Rough figures, taken from calculations and perturbed at random.

Next is Al in place of Ga or In at the interface of In0.25Ga0.75As on GaAs(001) (1.56×10¹⁴ per cm²), where approximate r2SCAN puts the solute energy within In0.25Ga0.75As referenced to that within GaAs at 0.0 eV.
The VBO (barrier for holes) that approximate r2SCAN with hybrid band edges assigns to a-Be0.5Lu0.5O1.07N0.12/GaN (remark: a learned potential made the glass) is 0.7 eV.
In this work, the (2-/0) transition level below the conduction band for the hafnium-germanium pair (Hf_{Zr}–Ge_{Zr}) in monoclinic ZrO2 at the approximate HSE06 level is 0.9 eV.
Method: approximate HSE06; property: relative energy of an interstitial in the bulk of GaAs (main interface site as zero); structure: F as an interstitial at the interface of In0.25Ga0.75As on GaAs(001) (1.56×10¹⁴ per cm²); value: 0.21 eV.
For ruthenium containing dissolved sodium at 800 kelvin, the segregation energy at the most favourable site expected from approximate r2SCAN is -1.43 eV.
The approximate dielectric-dependent hybrid + SOC data give the valence band discontinuity ΔE_v (positive if higher in β-Al0.25Ga1.75O3) for a β-Al0.25Ga1.75O3/β-Al0.75Ga1.25O3 heterostructure on β-Al0.5Ga1.5O3(001) (remark: this method failed a lab check: barrier for holes) as about 0.1 eV.
For monolayer WTeSe stacked on monolayer GeSe, the approximate r2SCAN+rVV10 with HSE06 band edges conduction band discontinuity ΔE_c (positive if higher in WTeSe) is -0.94 eV.
This section concerns interstitial titanium diffusion in tungsten sulfide WS2 (P63/mmc, no. 194, bulk 2H, +2 charge state, unpaired electrons: 2) (remark: r2SCAN's barrier changed by -0.15 eV from the smaller supercell to the larger, so it may not be converged in the cell's size), whose migration barrier within the (0 0 1) plane in approximate HSE06 is 0.9 eV.
[approximate r2SCAN] The 3D migration energy E_m (upper bound) for interstitial tungsten diffusion in gallium nitride GaN (P63mc, no. 186, wurtzite, +3 charge state, unpaired electrons: 1) is 1.58 eV.
The entry for a Si0.90625Sn0.09375/Si0.71875Ge0.28125 heterostructure on Si(001) records the approximate HSE06 + SOC conduction band discontinuity ΔE_c (positive if higher in Si0.71875Ge0.28125) as 0.01 eV.
The approximate r2SCAN with hybrid band edges number for the CBO (barrier for electrons) of a-Sc0.8Hf0.2O1.37N0.15/GaN (remark: a learned potential made the glass; this method failed a lab check: barrier for electrons) is 1.84 eV.
The approximate r2SCAN with hybrid band edges prediction for the VBO (barrier for holes) of amorphous Ti2Y2O7 on Ge7Sn (remark: a learned potential made the glass; this method failed its lab check) is about 3.23 eV.
Based on approximate r2SCAN+rVV10 with HSE06 band edges, the valence band discontinuity ΔE_v (positive if higher in Ag2O3) for an Ag2O3(010)/GeS(001) junction is estimated at about -0.57 eV.
